compound; space group; case; method; remark; result
Tb3CSe2; C2/m; (131) surface; ML-DFT (r2SCAN); -; WF 2.64 eV
a-SiO2/a-HfO2 (oxide layer: 75% Zr + 25% Ti); -; -; ML-DFT (r2SCAN); "a learned potential made the glass; this method failed a lab check; the HfO2 is largely crystalline"; threshold voltage shift ΔVth -0.063 V
LaPC2; C2/c, monoclinic; for T = 300 K; ML-DFT (r2SCAN); -; monoisotopic lattice thermal conductivity 7.0 W/(m·K)
a-Ge17Si16Te67; -; -; ML-r2SCAN+D3; a learned potential made the glass; predicted electronic band gap ignoring tail states 1.06 eV
Zn0.8125Cd0.1875Se/Al0.9375Ga0.0625As on GaP(001); -; -; ML-HSE06+SOC; this method failed a lab check; CBM of the second layer relative to the first layer -0.02 eV
NH4InF4; P4_2/mbc, tetragonal; -; ML-hybrid DFT (HSE06); -; electronic dielectric constant 2.21
Y2NiGa8; P4/mmm, tetragonal; -; ML-DFT (r2SCAN); -; intrinsic resistivity at 300 K 20.8 uOhm cm
(100)-oriented Na2PdSnSe4 surface; I4/mcm, tetragonal; -; ML-r2SCAN+rVV10; -; IP 5.74 eV
Zn14GePd3Ru2; C2/m, monoclinic; -; ML-r2SCAN+rVV10; -; formation energy per atom -0.23 eV/atom
Fe2Se2SO12; P2_1/c, monoclinic; -; ML-r2SCAN+U and HSE06; -; electronic dielectric constant 3.23
WO(As2O7); C2/m, monoclinic; -; ML-hybrid DFT (HSE06); -; electronic dielectric constant 3.61
Sn4As3; R-3m; (01-15) surface; ML-DFT (r2SCAN); -; WF 4.32 eV
(100)-oriented SmAgBi2 surface; P4/nmm, tetragonal; -; ML-DFT (r2SCAN); -; E_surf 0.76 J m-2
amorphous Ge8Se48Si44; -; -; ML-DFT (r2SCAN); a learned potential made the glass; zero-frequency dielectric constant 8.7
(101)-oriented Ca5SrPd5 surface; C2/m, monoclinic; -; ML-DFT (r2SCAN); -; WF 2.77 eV
a-Mg12Ge30Se58; -; -; ML-r2SCAN with HSE06's shift; "a learned potential made the glass; this method failed a lab check"; predicted optical band gap Eg from the Tauc plot 1.66 eV
Ba11(CN2)2N6; P4_2/mnm, tetragonal; -; ML-DFT (r2SCAN); -; electronic dielectric constant 6.20
Ta2Se/Si(110) Schottky junction; -; -; ML-r2SCAN with HSE06 band edges; this method failed a lab check; electron barrier height 0.39 eV
NdP3O6; P2_1/m, monoclinic; -; ML-r2SCAN+rVV10; -; effective hole mass 1.95 m₀
amorphous Nb72Ta25B3 oxynitride with 64% N; -; -; ML-r2SCAN+rVV10; a learned potential made the glass; energy of formation ΔEf -1.80 eV/atom
ScNiSb(110)/SiC(110) (F-43m); -; -; ML-r2SCAN+rVV10; this method failed a lab check; work of separation (WoS) 2.67 J m-2
W2C3; Cm, monoclinic; neutral Va_C, in the carbon-rich limit; ML-DFT (r2SCAN); -; energy of formation 0.77 eV
(0001)-oriented Ho3Zr2BiSb4Ir2Pd3 surface; R3, rhombohedral; from the bulk band edges; ML-hybrid DFT (HSE06); 4f levels left out; IP 4.10 eV
bct In; -; dilute Co solute; ML-DFT (r2SCAN); -; heat of solution with respect to the pure elemental solute 1.48 eV
amorphous 37.5Al2O3·52.9SiO2·9.6La2O3; -; -; ML-DFT (r2SCAN); a learned potential made the glass; per-atom formation energy -3.14 eV/atom
Y3Ti2Si6I2N13; C2/c, monoclinic; for T = 300 K; ML-r2SCAN+rVV10; -; monoisotopic lattice thermal conductivity 4.6 W/(m·K)
Ia-3 Tm2O3(110) on Fm-3m NaCl(100), fit 2; -; -; ML-r2SCAN+rVV10; this method failed a lab check; work of separation (WoS) 0.61 J m-2
LaPO4(001)/Ag(001) interface; -; -; ML-r2SCAN+rVV10 with HSE06 band edges; -; electron barrier height 3.07 eV
VNb2SnC2; P63/mmc; (0001) surface; an ML model of the study of adsorption in HSE06+D4 (starting from r2SCAN's structures); -; ΔE_ads of H (HSE06-D4) -1.43 eV
RbSeOF5; P1, triclinic; -; ML-hybrid DFT (HSE06); -; predicted electronic band gap 5.44 eV
(10-10)-oriented Ac3Bi28S4O21 surface; P3, trigonal; -; ML-DFT (r2SCAN); -; E_surf 0.35 J m-2
Cs3RbIn32Ir12Pt4; I4/mmm; (301) surface; ML-DFT (r2SCAN); -; F adsorption energy (r2SCAN) -1.07 eV